Learned estimates of DFT results for possibly hypothetical materials (not calculations)

Formula & Space group & System & Theory & Remark & Result \\
\hline
SrSnO3/La0.5Bi0.5Al0.25Sc0.75O3 heterostructure grown on Ca0.5Pb0.5HfO3(001) & - & - & an ML model of a dielectric-dependent hybrid + SOC & this method failed a lab check & hole barrier from the first layer into the second -1.41 eV \\
Hg2As3PtIBr4 & C2/c & (001) surface & ML-r2SCAN+rVV10 & - & ionization energy 6.30 eV \\
CuTeF & Pmn21 & - & ML-r2SCAN meta-GGA & - & plasma frequency 3.70 eV \\
film of orthorhombic Ba3P4(010) on tetragonal Zr3GeO8(001) & - & - & ML-r2SCAN+rVV10 with HSE06 band edges & - & valence offset (film less substrate) 4.06 eV \\
Hf6PtSe2 & Amm2 & - & ML-r2SCAN meta-GGA & - & bulk modulus 141 GPa \\
Cu2MgSiSe4 & P-1 & - & ML-r2SCAN+rVV10 & - & shear modulus 23.3 GPa \\
amorphous In85Sn8W7 oxide & - & - & ML-r2SCAN+rVV10 & a learned potential made the glass & formation energy -1.83 eV/atom \\
Sn0.0625Ge0.9375/Ge0.6875Si0.3125 heterostructure grown on GaAs0.5P0.5(001) & - & - & ML-HSE06 + SOC & this method failed a lab check & electron barrier from the first layer into the second 0.01 eV \\